Rough figures, taken from calculations and perturbed at random

approximate HSE06 predicts that the N_O-V_O pair in polar orthorhombic HfO2 (remark: a level of N_O–v_O may be missing) has a location of ε(+1/0) above the valence band edge of 3.54 eV.